a-Hf32Sr2O66 by ML-r2SCAN+rVV10 (remark: a learned potential made the glass) → modulus of elasticity 143 GPa
amorphous Ti58La22Sr20 oxide by ML-r2SCAN+rVV10 (remark: a learned potential made the glass) → modulus of elasticity 89 GPa
a-Ti17.7Hf15.7O66.7 by ML-r2SCAN+rVV10 (remark: a learned potential made the glass) → modulus of elasticity 136 GPa
a-Ca22.4Ti18.4O59.2 by ML-r2SCAN+rVV10 (remark: a learned potential made the glass) → modulus of elasticity 86 GPa
amorphous FeB alloy (atomic ratio Fe:B = 94:6) by ML-r²SCAN (remark: a learned potential made the glass; the modulus is about 15% above a fully relaxed glass's) → modulus of elasticity 149 GPa
amorphous Hf47Ta42Y11 oxide by ML-r2SCAN+rVV10 (remark: a learned potential made the glass) → modulus of elasticity 121 GPa
amorphous Ge66Si23Sn11 oxide by ML-r2SCAN+rVV10 (remark: a learned potential made the glass) → modulus of elasticity 51.5 GPa
a-Si–Ta–O–N (35.5 at.% Si, 1.5 at.% Ta, 39.7 at.% O and 23.3 at.% N) by ML-r2SCAN+rVV10 (remark: a learned potential made the glass) → modulus of elasticity 131 GPa
a-BF (atomic ratio B:F = 46:54, mass density 1.848 g cm⁻³) by ML-r2SCAN+rVV10 (remark: a learned potential made the glass) → modulus of elasticity 63 GPa
amorphous NiCoB alloy (atomic ratio Ni:Co:B = 57:30:13) by ML-r²SCAN (remark: a learned potential made the glass; the modulus is about 15% above a fully relaxed glass's) → modulus of elasticity 138 GPa
a-P27.9Ba1.2O70.9 by ML-r2SCAN+rVV10 (remark: a learned potential made the glass) → modulus of elasticity 51.0 GPa
amorphous Bi60Zr40 oxide by ML-r2SCAN+rVV10 (remark: a learned potential made the glass) → modulus of elasticity 68 GPa
a-Si–Al–Y–O–N (25.4 at.% Si, 13.3 at.% Al, 2.9 at.% Y, 24.5 at.% O and 33.8 at.% N) by ML-r2SCAN+rVV10 (remark: a learned potential made the glass) → modulus of elasticity 181 GPa
a-Zr–B–O–N (25.3 at.% Zr, 12.4 at.% B, 48.6 at.% O and 13.7 at.% N) by ML-r2SCAN+rVV10 (remark: a learned potential made the glass) → modulus of elasticity 124 GPa
a-Sn16.4W9.6Ga5O69 by ML-r2SCAN+rVV10 (remark: a learned potential made the glass) → modulus of elasticity 85 GPa
amorphous Si95Ca5 oxynitride with 55% N by ML-r2SCAN+rVV10 (remark: a learned potential made the glass) → modulus of elasticity 165 GPa
amorphous Ni83Ti17 oxide by ML-r2SCAN+rVV10 (remark: a learned potential made the glass) → modulus of elasticity 111 GPa
a-Ba19.2Ta12.1Hf6.4O62.3 by ML-r2SCAN+rVV10 (remark: a learned potential made the glass) → modulus of elasticity 57 GPa
a-Hf24Sr14.1O62 by ML-r2SCAN+rVV10 (remark: a learned potential made the glass) → modulus of elasticity 98 GPa
a-Y23.5Te13.8O62.8 by ML-r2SCAN+rVV10 (remark: a learned potential made the glass) → modulus of elasticity 76 GPa
a-GeTeSe (atomic ratio Ge:Te:Se = 39:38:23) by ML-r2SCAN+rVV10 (remark: a learned potential made the glass) → modulus of elasticity 22.7 GPa
amorphous CoTa alloy (atomic ratio Co:Ta = 91:9) by ML-r²SCAN (remark: a learned potential made the glass; the modulus is about 15% above a fully relaxed glass's) → modulus of elasticity 166 GPa
amorphous FeZrCo alloy (atomic ratio Fe:Zr:Co = 63:19:18) by ML-r²SCAN (remark: a learned potential made the glass; the modulus is about 15% above a fully relaxed glass's) → modulus of elasticity 127 GPa
a-Zn25.2In19.8O55 by ML-r2SCAN+rVV10 (remark: a learned potential made the glass) → modulus of elasticity 100 GPa
a-ZrNiN (atomic ratio Zr:Ni:N = 29:25:46) by ML-r²SCAN (remark: a learned potential made the glass; the modulus is about 15% above a fully relaxed glass's) → modulus of elasticity 148 GPa
a-Si17.5Ge11Li9.5O61.9 by ML-r2SCAN+rVV10 (remark: a learned potential made the glass) → modulus of elasticity 63 GPa
amorphous ZrW alloy (atomic ratio Zr:W = 72:28) by ML-r²SCAN (remark: a learned potential made the glass; the modulus is about 15% above a fully relaxed glass's) → modulus of elasticity 80 GPa
amorphous SiO<sub>2</sub>–In<sub>2</sub>O<sub>3</sub> (92.5 mol% SiO<sub>2</sub>, 7.5 mol% In<sub>2</sub>O<sub>3</sub>) by ML-r2SCAN+rVV10 (remark: a learned potential made the glass) → modulus of elasticity 65 GPa
amorphous Si53Sn47 oxide by ML-r2SCAN+rVV10 (remark: a learned potential made the glass) → modulus of elasticity 77 GPa
a-B32.6Si6.2O61.2 by ML-r2SCAN+rVV10 (remark: a learned potential made the glass) → modulus of elasticity 31.6 GPa
a-Zr–Al–O–N (34.5 at.% Zr, 2.2 at.% Al, 45.6 at.% O and 17.7 at.% N) by ML-r2SCAN+rVV10 (remark: a learned potential made the glass) → modulus of elasticity 149 GPa
a-Zn32.3In10Mg5.2O52.5 by ML-r2SCAN+rVV10 (remark: a learned potential made the glass) → modulus of elasticity 98 GPa